Machine-learning estimates, not calculations

With estimated HSE06, we obtain for an extra Cr atom between lattice sites in the first coordination shell of a single Cr interstitial in monoclinic HfO2 in P21/c an association energy for Cr_i(0) + Cr_i(0) → Cr_i–Cr_i(0) of 0.9 eV.